| Formula | Functional | Remark | Work of separation [J/m²] |
|---|---|---|---|
| cubic CdSe(110) with a ScNi2(111) overlayer | ML-r2SCAN+rVV10 | this method failed a lab check | 2.1 |
| SrO2(001) with a Ga(001) overlayer | ML-r2SCAN+rVV10 | this method failed a lab check | 2.5 |